Estimates for ideal, clean interfaces

## P-3m1 SrMg2Bi2(10-11) with an I-42d SiO2(101) overlayer
ML-r2SCAN+rVV10 results
W_sep: 1.7 J/m²

## F-43m ZnTe(111)A with a R-3c Ga2O3(0001) overlayer
ML-r2SCAN+rVV10 results
W_sep: 0.61 J/m²